Estimated by a model fitted to DFT

monoclinic HfO2, interstitial Co next to interstitial O by surrogate HSE06 -> binding energy (positive if they attract) (Co_i(+1) + O_i(-2) → Co_i–O_i(-1)) 0.86 eV